ML estimates for possibly hypothetical materials (not calculations):

Sn3Ag2Bi4 (C2/m, monoclinic) by ML-r2SCAN+rVV10 → ε2^inter(5 eV) 3.8
Zr3Al3CuSn2 (P-3m1) by ML-r2SCAN meta-GGA → ε2^inter(5 eV) 12
Ca2AgAu3Zn4 (P-4m2, tetragonal) by ML-r2SCAN meta-GGA → ε2^inter(5 eV) 4.8
YCuFe4 (F-43m, cubic) by ML-r2SCAN meta-GGA → ε2^inter(5 eV) 7.2
V6As3Se10 (Pbam, orthorhombic) by ML-r2SCAN meta-GGA → ε2^inter(5 eV) 10
Ta4CoAl (P4/mcc, tetragonal) by ML-r2SCAN meta-GGA → ε2^inter(5 eV) 11
Mg3FeRu2 (P4/mmm, tetragonal) by ML-r2SCAN meta-GGA → ε2^inter(5 eV) 5.6
Cu6Zn5In (Cmmm, orthorhombic) by ML-r2SCAN meta-GGA → ε2^inter(5 eV) 5.2